These calculated values have been blurred a little, so none is exact

{"compound": "monoclinic hafnia", "system": "N in an interstitial position", "method": "approximate HSE", "remark": "N_i can rearrange into a lower defect", "transition level above valence band (+1/0) [eV]": 2.46}
{"compound": "m-zirconium dioxide", "system": "Cl-for-O substitution adjacent to a Nb-for-Zr substitution", "method": "approximate HSE", "binding energy (positive if they attract) (Cl_O(-1) + Nb_Zr(-1) → Cl_O–Nb_Zr(-2)) [eV]": 0.36}
{"compound": "germania", "space_group": "P42/mnm, #136", "system": "diffusion of the Zr_{Ge}-V_{Ge} complex, rutile, q = -4", "method": "approximate r²SCAN", "migration barrier (along [1 1 0]) [eV]": 2.85}
{"compound": "ordered Hf0.5Zr0.5O2", "space_group": "Pc, #7", "system": "Ag_{i} migration, ordered ferroelectric, q = +2, unpaired electrons: 1", "method": "approximate r²SCAN", "migration barrier (along [1 0 0]) [eV]": 1.41}
{"compound": "β-gallium(III) oxide", "system": "Zn-for-Ga substitution adjacent to a Ga monovacancy", "method": "approximate HSE", "remark": "Zn_Ga–v_Ga(-4) may not be converged; Zn_Ga–v_Ga can rearrange into a lower defect; v_Ga can rearrange into a lower defect", "binding energy (positive if they attract) (Zn_Ga(-1) + v_Ga(-3) → Zn_Ga–v_Ga(-4)) [eV]": -1.07}